Surrogate-model predictions

Q: What does ML-predicted r2SCAN+rVV10 give for FePt(001) (P4/mmm) on top of Ta3Al2C(100) (P4132)?
A: The separation work is 4.52 J m⁻².

Q: What does ML-predicted r2SCAN+rVV10 give for ZrB12(100) (Fm-3m) on top of ZnS(110) (F-43m) (remark: this method failed a lab check: work of separation)?
A: The separation work is 1.15 J m⁻².

Q: What does ML-predicted r2SCAN+rVV10 give for R-3m RbHoO2(10-14) on R-3c LaAlO3(11-20)?
A: The separation work is 1.09 J m⁻².

Q: What does ML-predicted r2SCAN+rVV10 give for RbTmO2(0001) (R-3m) on top of RbTmS2(0001) (R-3m)?
A: The separation work is 0.58 J m⁻².